Estimated by a model fitted to DFT

Formula	Space group	System	Theory	Remark	Result
InGaZnO₄ (IGZO)	P2/m	interstitial Li neighboring a La-for-Zn substitution, chemically ordered alloy	estimated HSE06	-	binding energy (positive if they attract) (between neutral defects) -0.2 eV
cubic yttrium oxide	Ia-3	Sn-for-Y substitution neighboring a Ca-for-Y substitution	surrogate HSE06	-	binding energy (positive if they attract) (Fermi level at mid-gap) 0.39 eV
zinc-blende aluminum arsenide	F-43m	C–vacancy pair moving on the As sublattice, 2- charge state	ML-estimated r²SCAN	-	migration barrier 2.61 eV
Cu₂O (cuprous oxide)	Pn-3m	O monovacancy neighboring a Zn-for-Cu substitution	ML-predicted HSE06	shallow levels aren't counted	transition level above valence band (+1/0) 1.48 eV
wurtzite gallium nitride	P6₃mc	N self-interstitial neighboring interstitial K	estimated HSE06	-	binding energy (positive if they attract) (Fermi level at mid-gap) 0.05 eV
GaAs	F-43m	W migration by the interstitial mechanism, zinc-blende, charge +4	estimated r²SCAN	-	migration barrier 1.75 eV
wurtzite BeO	P63mc	K on Be's site next to Re on Be's site	ML-HSE06	-	binding energy (positive if they attract) (K_Be(-1) + Re_Be(0) → K_Be–Re_Be(-1)) 0.39 eV
baddeleyite (zirconia)	-	W-for-Zr substitution neighboring a F-for-O substitution	surrogate HSE06	shallow levels aren't counted	transition level above valence band (+2/+1) 3.28 eV
rock-salt titanium carbide	Fm-3m	In–vacancy pair moving on the C sublattice	ML-estimated r²SCAN	-	migration barrier 5.36 eV
monoclinic hafnium oxide	P2₁/c	interstitial Cu neighboring interstitial Be	ML-HSE06	-	binding energy (positive if they attract) (Be_i(0) + Cu_i(+1) → Be_i–Cu_i(+1)) 0.6 eV
cubic indium oxide	-	Si-for-O substitution neighboring a Hf-for-In substitution	estimated HSE06	-	binding energy (positive if they attract) (between neutral defects) 0.6 eV
monoclinic gallium oxide	-	Sb-for-Ga substitution neighboring a Mo-for-Ga substitution	estimated HSE06	-	binding energy (positive if they attract) (Fermi level at the conduction band's bottom) 0.08 eV
2H-molybdenum disulfide	P6₃/mmc	Ca-for-Mo substitution neighboring a B-for-Mo substitution	ML-predicted HSE06	shallow levels aren't counted	transition level below conduction band (0/-1) 1.13 eV
zincite (zinc oxide)	-	P-for-O substitution neighboring an Ag-for-Zn substitution	ML-predicted HSE06	-	binding energy (positive if they attract) (Ag_Zn(-1) + P_O(0) → Ag_Zn–P_O(-1)) 0.61 eV
4H-silicon carbide	-	P-for-Si substitution neighboring an As-for-C substitution	ML-predicted HSE06	-	binding energy (positive if they attract) (As_C(+1) + P_Si(+1) + 2 e⁻ → As_C–P_Si(0)) 0.77 eV
β-silicon nitride	-	Sb-for-Si substitution neighboring a Li-for-Si substitution	ML-estimated HSE06	shallow levels aren't counted	transition level above valence band (-1/-2) 1.99 eV
fluorite calcium fluoride	-	interstitial H neighboring an As-for-Ca substitution	estimated HSE06	shallow levels aren't counted	transition level above valence band (-2/-4) 8.71 eV
alpha-alumina	R-3c	interstitial Mn neighboring a Zn-for-Al substitution	estimated HSE06	shallow levels aren't counted	transition level above valence band (+1/0) 3.98 eV
hexagonal La2O3	P-3m1	I on O's site next to N on O's site	estimated HSE06	-	binding energy (positive if they attract) (I_O(-1) + N_O(-1) → I_O–N_O(-2)) 0.24 eV
wurtzite aluminum nitride	P6₃mc	C interstitial migration, neutral charge state	ML-estimated r²SCAN	-	migration barrier 1.79 eV
silicon-I	-	interstitial Na neighboring a substitutional Se dopant	surrogate HSE06	-	binding energy (positive if they attract) (Se_Si(0) + Na_i(+1) → Se_Si–Na_i(+1)) 0.48 eV
zinc-blende ZnS	F-43m	Y–vacancy pair moving on the Zn sublattice, 1- charge state	ML-predicted r²SCAN	-	migration barrier 1.52 eV
zinc-blende SiGe	-	Sb-for-Si substitution neighboring a Lu-for-Ge substitution, chemically ordered alloy	ML-estimated HSE06	-	binding energy (positive if they attract) (Lu_Ge(0) + Sb_Si(+1) → Lu_Ge–Sb_Si(+1)) 0.42 eV
zircon-type hafnium silicate	-	interstitial Cl neighboring a Ti-for-Hf substitution	ML-estimated HSE06	-	binding energy (positive if they attract) (Ti_Hf(0) + Cl_i(+1) → Ti_Hf–Cl_i(+1)) 0.72 eV
sinoite (disilicon dinitride oxide)	-	Nb-for-Si substitution neighboring an Al-for-Si substitution	surrogate HSE06	-	binding energy (positive if they attract) (between neutral defects) 3.36 eV
α-quartz germanium dioxide	-	Zr-for-Ge substitution neighboring an I-for-O substitution	surrogate HSE06	-	binding energy (positive if they attract) (I_O(+2) + Zr_Ge(+1) + h⁺ → I_O–Zr_Ge(+4)) 1.13 eV
sphalerite-type cadmium telluride	-	Mg-for-Cd substitution neighboring a Cl-for-Te substitution	ML-HSE06	-	binding energy (positive if they attract) (Fermi level at the valence band's top) 0.24 eV
2H-tungsten diselenide	P6₃/mmc	Na-for-W substitution neighboring a La-for-W substitution	ML-HSE06	shallow levels aren't counted	transition level above valence band (0/-1) 0.52 eV
orthorhombic yttrium fluoride	Pnma	Ge interstitial migration, neutral charge state	estimated r²SCAN	-	migration barrier 0.69 eV
tetragonal tin monoxide	P4/nmm	Br interstitial migration, 1+ charge state	ML-estimated HSE06	-	migration barrier 0.86 eV
diamond-cubic germanium	Fd-3m	W interstitial migration, 3+ charge state	estimated r²SCAN	-	migration barrier 1.39 eV
HfZrO4	Pc	Mn on Hf's site next to a vacancy of Zr, an ordered alloy	ML-HSE06	shallow levels aren't counted	transition level above valence band (+1/0) 1.01 eV